Surrogate-model predictions

ML-r2SCAN+rVV10 run on PaIr3(100) [Pm-3m] on top of YCuS2(100) [Pnma] (remark: this method failed a lab check: work of separation) finished: ideal work of separation (W_sep) = 2.16 J m-2
ML-r2SCAN+rVV10 run on BeO(11-20) [P6_3mc] on top of GaN(100) [F-43m] finished: ideal work of separation (W_sep) = 2.89 J m-2
ML-r2SCAN+rVV10 run on Fm-3m ScB12(110) on Ama2 Sr2GeSe4(100) (remark: this method failed a lab check: work of separation) finished: ideal work of separation (W_sep) = 1.27 J m-2
ML-r2SCAN+rVV10 run on ThN(100) [Fm-3m] on top of LiF(100) [Fm-3m] (remark: this method failed a lab check: work of separation) finished: ideal work of separation (W_sep) = 0.73 J m-2
ML-r2SCAN+rVV10 run on YGe3(001) [Cmcm] on top of Al2O3(100) [C2/m] (remark: this method failed a lab check: work of separation) finished: ideal work of separation (W_sep) = 0.5 J m-2
ML-r2SCAN+rVV10 run on LiF(100) [Fm-3m] on top of Sb2Se3(100) [Pnma] finished: ideal work of separation (W_sep) = 0.19 J m-2
ML-r2SCAN+rVV10 run on C2/m Nb2Se(100) on P63/mmc Tm(0001) finished: ideal work of separation (W_sep) = 2.62 J m-2
ML-r2SCAN+rVV10 run on Nb5N6(10-10) [P6_3/mcm] on top of InBi(001) [P4/nmm] finished: ideal work of separation (W_sep) = 1.6 J m-2
ML-r2SCAN+rVV10 run on NbRu(111) [P4/mmm] on top of ZnF2(110) [P4_2/mnm] (remark: this method failed a lab check: work of separation) finished: ideal work of separation (W_sep) = 1.59 J m-2
ML-r2SCAN+rVV10 run on MgAg(100) [Pm-3m] on top of SiO2(100) [P4_12_12] (remark: this method failed a lab check: work of separation) finished: ideal work of separation (W_sep) = 2.39 J m-2
ML-r2SCAN+rVV10 run on P4/mcc TaTe4(110) on Pm-3m LaMg(110) finished: ideal work of separation (W_sep) = 2.02 J m-2
ML-r2SCAN+rVV10 run on Ga(001) [Cmce] on top of YB2(11-20) [P6/mmm] finished: ideal work of separation (W_sep) = 2.42 J m-2
ML-r2SCAN+rVV10 run on LiPb(10-11) [R-3m] on top of NdB3O6(10-1) [C2/c] (remark: this method failed a lab check: work of separation) finished: ideal work of separation (W_sep) = 0.9 J m-2
ML-r2SCAN+rVV10 run on Fm-3m Co2MnSi(110) on P-42m AgIn5Se8(001) (remark: this method failed a lab check: work of separation) finished: ideal work of separation (W_sep) = 1.39 J m-2
ML-r2SCAN+rVV10 run on I4/mmm MoSi2(101) on F-43m GaP(110) (remark: this method failed a lab check: work of separation) finished: ideal work of separation (W_sep) = 1.78 J m-2
ML-r2SCAN+rVV10 run on SiC(100) [F-43m] on top of MnO2(100) [P4_2/mnm] finished: ideal work of separation (W_sep) = 4.08 J m-2